Crystal; Functional; Remark; Result
InGaAs (In content 81.25%)/In₀.₆₂₅Ga₀.₃₇₅As₀.₈₁₂₅Sb₀.₁₈₇₅ heterojunction, pseudomorphic on GaSb(001); ML-HSE06 + SOC; this method failed a lab check; VBO (In₀.₈₁₂₅Ga₀.₁₈₇₅As relative to In₀.₆₂₅Ga₀.₃₇₅As₀.₈₁₂₅Sb₀.₁₈₇₅) -0.16 eV
InP/Hg₀.₁₈₇₅Zn₀.₁₈₇₅Mg₀.₆₂₅S₀.₆₂₅Se₀.₃₇₅ heterojunction, pseudomorphic on Si₀.₅Ge₀.₅(001); ML-HSE06 + SOC; this method failed a lab check; VBO (InP relative to Hg₀.₁₈₇₅Zn₀.₁₈₇₅Mg₀.₆₂₅S₀.₆₂₅Se₀.₃₇₅) 1.14 eV
InAsP (P content 31.25%)/In₀.₁₂₅Al₀.₈₇₅As₀.₁₂₅Sb₀.₈₇₅ heterojunction, pseudomorphic on AlSb(110); ML-HSE06 + SOC; this method failed a lab check; VBO (InAs₀.₆₈₇₅P₀.₃₁₂₅ relative to In₀.₁₂₅Al₀.₈₇₅As₀.₁₂₅Sb₀.₈₇₅) -0.23 eV
AlP/In₀.₅₆₂₅Al₀.₃₇₅Ga₀.₀₆₂₅As heterojunction, pseudomorphic on Al₀.₇₅Ga₀.₂₅As(001); ML-HSE06 + SOC; this method failed a lab check; VBO (AlP relative to In₀.₅₆₂₅Al₀.₃₇₅Ga₀.₀₆₂₅As) -0.86 eV
GaAsP (P content 6.25%)/In₀.₈₁₂₅Ga₀.₁₈₇₅As₀.₁₈₇₅P₀.₈₁₂₅ heterojunction, pseudomorphic on InP(001); ML-HSE06 + SOC; this method failed a lab check; VBO (GaAs₀.₉₃₇₅P₀.₀₆₂₅ relative to In₀.₈₁₂₅Ga₀.₁₈₇₅As₀.₁₈₇₅P₀.₈₁₂₅) 0.47 eV
Si0.21875Ge0.78125/Si0.875Ge0.125 on Si(001); ML-HSE06 + SOC; this method failed a lab check; VBO (Si₀.₂₁₈₇₅Ge₀.₇₈₁₂₅ relative to Si₀.₈₇₅Ge₀.₁₂₅) 0.69 eV
CdSSe (Se content 56.25%)/AlSb heterojunction, pseudomorphic on GaSb(001); ML-HSE06 + SOC; this method failed a lab check; VBO (CdS₀.₄₃₇₅Se₀.₅₆₂₅ relative to AlSb) -1.31 eV
AlP/In₀.₁₂₅Ga₀.₈₇₅As₀.₇₅P₀.₂₅ heterojunction, pseudomorphic on Al₀.₅Ga₀.₅P(001); ML-HSE06 + SOC; this method failed a lab check; VBO (AlP relative to In₀.₁₂₅Ga₀.₈₇₅As₀.₇₅P₀.₂₅) -1.23 eV
In₀.₂₅Ga₀.₇₅As₀.₇₅P₀.₂₅/Zn₀.₆₈₇₅Cd₀.₃₁₂₅S₀.₄₃₇₅Se₀.₅₆₂₅ heterojunction, pseudomorphic on GaAs(110); ML-HSE06 + SOC; this method failed a lab check; VBO (In₀.₂₅Ga₀.₇₅As₀.₇₅P₀.₂₅ relative to Zn₀.₆₈₇₅Cd₀.₃₁₂₅S₀.₄₃₇₅Se₀.₅₆₂₅) 1.08 eV
In₀.₄₃₇₅Al₀.₅Ga₀.₀₆₂₅As/InGaAs (In content 87.5%) heterojunction, pseudomorphic on GaSb(001); ML-HSE06 + SOC; this method failed a lab check; VBO (In₀.₄₃₇₅Al₀.₅Ga₀.₀₆₂₅As relative to In₀.₈₇₅Ga₀.₁₂₅As) -0.11 eV
GaAs0.5P0.5/In0.1875Al0.8125As on In0.125Ga0.875As(001); ML-HSE06 + SOC; this method failed a lab check; VBO (GaAs₀.₅P₀.₅ relative to In₀.₁₈₇₅Al₀.₈₁₂₅As) 0.34 eV
InGaAs (In content 43.75%)/In₀.₃₇₅Ga₀.₆₂₅As₀.₈₁₂₅Sb₀.₁₈₇₅ heterojunction, pseudomorphic on InP(001); ML-HSE06 + SOC; this method failed a lab check; VBO (In₀.₄₃₇₅Ga₀.₅₆₂₅As relative to In₀.₃₇₅Ga₀.₆₂₅As₀.₈₁₂₅Sb₀.₁₈₇₅) -0.20 eV
InAs0.75P0.25/In0.3125Al0.6875As0.6875Sb0.3125 on GaSb(110); ML-HSE06 + SOC; this method failed a lab check; VBO (InAs₀.₇₅P₀.₂₅ relative to In₀.₃₁₂₅Al₀.₆₈₇₅As₀.₆₈₇₅Sb₀.₃₁₂₅) -0.15 eV
In0.375Ga0.625As0.3125Sb0.6875/In0.125Al0.875As0.5Sb0.5 on Al0.5625Ga0.4375Sb(001); ML-HSE06 + SOC; this method failed a lab check; VBO (In₀.₃₇₅Ga₀.₆₂₅As₀.₃₁₂₅Sb₀.₆₈₇₅ relative to In₀.₁₂₅Al₀.₈₇₅As₀.₅Sb₀.₅) 0.43 eV
InGaP (In content 18.75%)/InAlP (In content 87.5%) heterojunction, pseudomorphic on InP(001); ML-HSE06 + SOC; this method failed a lab check; VBO (In₀.₁₈₇₅Ga₀.₈₁₂₅P relative to In₀.₈₇₅Al₀.₁₂₅P) 0.37 eV
In0.75Al0.25P/Hg0.6875Mg0.3125S on AlP(001); ML-HSE06 + SOC; this method failed a lab check; VBO (In₀.₇₅Al₀.₂₅P relative to Hg₀.₆₈₇₅Mg₀.₃₁₂₅S) 0.47 eV
Hg₀.₅Cd₀.₅S₀.₈₁₂₅Te₀.₁₈₇₅/In₀.₁₂₅Al₀.₈₇₅As₀.₃₁₂₅Sb₀.₆₈₇₅ heterojunction, pseudomorphic on AlSb(001); ML-HSE06 + SOC; this method failed a lab check; VBO (Hg₀.₅Cd₀.₅S₀.₈₁₂₅Te₀.₁₈₇₅ relative to In₀.₁₂₅Al₀.₈₇₅As₀.₃₁₂₅Sb₀.₆₈₇₅) -0.63 eV
In0.3125Al0.5625Ga0.125N/Al0.25Ga0.75N on GaN(0001); ML-HSE06 + SOC; this method failed a lab check; VBO (In₀.₃₁₂₅Al₀.₅₆₂₅Ga₀.₁₂₅N relative to Al₀.₂₅Ga₀.₇₅N) 0.23 eV
InGaAs (In content 37.5%)/CdSSe (Se content 18.75%) heterojunction, pseudomorphic on InP(001); ML-HSE06 + SOC; this method failed a lab check; VBO (In₀.₃₇₅Ga₀.₆₂₅As relative to CdS₀.₈₁₂₅Se₀.₁₈₇₅) 1.24 eV
AlAsP (P content 12.5%)/Al₀.₆₂₅Ga₀.₃₇₅As₀.₄₃₇₅P₀.₅₆₂₅ heterojunction, pseudomorphic on Ge(110); ML-HSE06 + SOC; this method failed a lab check; VBO (AlAs₀.₈₇₅P₀.₁₂₅ relative to Al₀.₆₂₅Ga₀.₃₇₅As₀.₄₃₇₅P₀.₅₆₂₅) -0.08 eV
Zn0.8125Mg0.1875Se0.0625Te0.9375/GaSb on ZnTe(001); ML-HSE06 + SOC; this method failed a lab check; VBO (Zn₀.₈₁₂₅Mg₀.₁₈₇₅Se₀.₀₆₂₅Te₀.₉₃₇₅ relative to GaSb) -0.91 eV
In0.25Ga0.75Sb/In0.0625Al0.9375Sb on InP(001); ML-HSE06 + SOC; this method failed a lab check; VBO (In₀.₂₅Ga₀.₇₅Sb relative to In₀.₀₆₂₅Al₀.₉₃₇₅Sb) 0.50 eV
Ge0.90625Sn0.09375/GaAs0.4375Sb0.5625 on Ge(001); ML-HSE06 + SOC; this method failed a lab check; VBO (Ge₀.₉₀₆₂₅Sn₀.₀₉₃₇₅ relative to GaAs₀.₄₃₇₅Sb₀.₅₆₂₅) 0.09 eV
In₀.₆₂₅Al₀.₃₇₅As₀.₅Sb₀.₅/In₀.₄₃₇₅Al₀.₅₆₂₅P₀.₄₃₇₅Sb₀.₅₆₂₅ heterojunction, pseudomorphic on InAs(001); ML-HSE06 + SOC; this method failed a lab check; VBO (In₀.₆₂₅Al₀.₃₇₅As₀.₅Sb₀.₅ relative to In₀.₄₃₇₅Al₀.₅₆₂₅P₀.₄₃₇₅Sb₀.₅₆₂₅) 0.17 eV